# Predictions of a model fitted to DFT for known or invented materials (not simulated directly)

ML-r²SCAN on a learned potential's paths predicts that gold hopping between interstitial positions in AuBaZn11 (C2/m) (path: the easiest) has a migration energy ΔEm of 0.4 eV.
ML-r²SCAN on a learned potential's paths predicts that vanadium diffusion via vacancies in alpha-CV2 (path: the easiest) has a migration energy ΔEm of 1.9 eV.